{"compound": "TlBi2S4Cl", "space_group": "P4/mmm", "method": "ML-r²SCAN shifted to the HSE06 gap", "efficiency of an ideal solar cell 0.5 μm thick by direct absorption [%]": 20}
{"compound": "LaCo3Si2Ni3Pt11", "space_group": "P-6m2", "method": "ML-DFT-r2SCAN", "daylight through a 10 nm film [%]": 19}
{"compound": "FrAgInBr6", "space_group": "C2", "method": "ML-r²SCAN+rVV10 shifted to the HSE06 gap", "direct absorption at 589 nm [per μm]": 8}
{"compound": "Sr12LaY3Sc4N16", "space_group": "P21/c", "method": "ML-DFT-r2SCAN", "volume [Å³/atom]": 19}
{"compound": "SrPtMg2", "space_group": "Cmcm", "method": "ML-DFT-r2SCAN", "reflectance (dip in reflectance) [%]": 44}
{"compound": "Ag3Hf2", "space_group": "I4/mmm", "method": "ML-DFT-r2SCAN", "resistivity times mean free path along best axis [×10⁻¹⁶ Ω m²]": 15}
{"compound": "Na2W2O7 (sodium ditungstate)", "space_group": "P-1", "method": "ML-DFT-r2SCAN", "reflectance below the gap": 0.09}
{"compound": "Ba2MgTe3", "space_group": "R-3c", "method": "ML-r²SCAN+rVV10 and r²SCAN", "hole Frohlich coupling": 1.9}